Surrogate-model predictions

Crystal; System; Functional; Remark; E(+5/+4) − E_VBM [eV]
monoclinic HfO2; W_Hf-Co_i pair; ML-predicted HSE06; shallow levels aren't counted; 0.96